CsHg(NO3)I2 [P63/mmc]; ML-r2SCAN meta-GGA; strongest infrared line's intensity: 1805 km/mol
KAcW$_2$O$_8$ [C2/c, No. 15]; ML-r²SCAN and HSE06; strongest infrared line's intensity: 2050 km/mol